Estimates from a network trained on simulations for known or invented materials (not calculations)

Calculations on MgZrPdAu (No. 216) with ML-r2SCAN meta-GGA yield a reflectance (650 nm) of 47.8 %.
Calculations on Y5Bi2As3Pt5Au5 (Cmmm) with ML-r2SCAN meta-GGA yield a reflectance (650 nm) of 52.5 %.
Calculations on Zr<sub>3</sub>Ni<sub>7</sub>Zn<sub>4</sub> (No. 12) with ML-r2SCAN meta-GGA yield a reflectance (650 nm) of 61.7 %.
Calculations on Y<sub>2</sub>WTiC<sub>3</sub> (No. 8) with ML-r2SCAN meta-GGA yield a reflectance (650 nm) of 43.6 %.
With ML-r2SCAN meta-GGA, we obtain for YRh3In2 (C2/m) a reflectance (650 nm) of 55.4 %.
With ML-r2SCAN meta-GGA, we obtain for HfAgAu4 (C2/m) a reflectance (650 nm) of 49.2 %.
With ML-r2SCAN meta-GGA, we obtain for Sc4NPSe2 (P2/m) a reflectance (650 nm) of 26.2 %.
Calculations on Sr<sub>3</sub>ZnIn<sub>3</sub> (No. 12) with ML-r2SCAN meta-GGA yield a reflectance (650 nm) of 56.7 %.